According to ML-r²SCAN+rVV10, the calcium indium bismuth carbide Ca$_{3}$InBi$_{2}$C in Immm, #71 has a bulk modulus B of 45 GPa.
At the ML-DFT-r2SCAN level, Ni$_{4}$Mg$_{5}$ intermetallic in I4/mmm, #139 shows a bulk modulus B of 87 GPa.
According to ML-DFT-r2SCAN, LaZr$_{2}$Ni intermetallic in P4mm, #99 has a bulk modulus B of 72 GPa.
At the ML-DFT-r2SCAN level, the titanium niobium carbide TiNb$_{2}$C$_{3}$ in P$\bar{3}$m1, #164 shows a bulk modulus B of 295 GPa.
At the ML-r²SCAN+rVV10 level, Pt$_{3}$Rb$_{2}$S$_{16}$Te$_{2}$U in Fmmm, #69 shows a bulk modulus B of 21 GPa.
According to ML-DFT-r2SCAN, MgTa2ZnBi2O10 in P1 has a bulk modulus B of 89 GPa.
According to ML-DFT-r2SCAN, NaIrZnAl intermetallic in R3m, #160 has a bulk modulus B of 50 GPa.
At the ML-DFT-r2SCAN level, Zr2Ni2Al3 in C2/m shows a bulk modulus B of 137 GPa.
At the ML-DFT-r2SCAN level, the lanthanum gold carbide La$_{4}$Au$_{3}$C$_{5}$ in C2/m, #12 shows a bulk modulus B of 77 GPa.
According to ML-DFT-r2SCAN, V$_{5}$AuRu$_{2}$ intermetallic in I4/mmm, #139 has a bulk modulus B of 208 GPa.
According to ML-DFT-r2SCAN, TiV2Pd9 in P4/mmm has a bulk modulus B of 187 GPa.
At the ML-DFT-r2SCAN level, Y$_{2}$PdPt$_{2}$ intermetallic in Immm, #71 shows a bulk modulus B of 124 GPa.
According to ML-DFT-r2SCAN, HfPtAu in P4/nmm has a bulk modulus B of 191 GPa.
According to ML-DFT-r2SCAN, YbCaSi2 in Pmc21 has a bulk modulus B of 59 GPa.
At the ML-DFT-r2SCAN level, HfTiRh2 in Fm-3m shows a bulk modulus B of 185 GPa.
According to ML-DFT-r2SCAN, ordered Mg$_{0.5}$Hg$_{0.5}$Se$_{0.5}$S$_{0.5}$ in R3m, #160 has a bulk modulus B of 54 GPa.
According to ML-DFT-r2SCAN, Mg$_{2}$CuAl$_{8}$ intermetallic in P4/mmm, #123 has a bulk modulus B of 77 GPa.
According to ML-r²SCAN+U, SrFeO6 in P-1 has a bulk modulus B of 40 GPa.
According to ML-DFT-r2SCAN, Ga$_{4}$AuMg$_{5}$ intermetallic in P4/mmm, #123 has a bulk modulus B of 61 GPa.
According to ML-DFT-r2SCAN, Fe$_{11}$Pd intermetallic in Immm, #71 has a bulk modulus B of 177 GPa.
According to ML-DFT-r2SCAN, BrMgO$_{4}$Re in Pmn2$_{1}$, #31 has a bulk modulus B of 24 GPa.
According to ML-DFT-r2SCAN, MoCr$_{4}$Al intermetallic in Pmmm, #47 has a bulk modulus B of 133 GPa.
According to ML-r²SCAN+U, AsMnO$_{6}$Pt in P$\bar{3}$1c, #163 has a bulk modulus B of 144 GPa.
At the ML-r²SCAN+rVV10 level, C$_{4}$H$_{8}$N$_{2}$O$_{3}$ in P2$_{1}$, #4 shows a bulk modulus B of 21 GPa.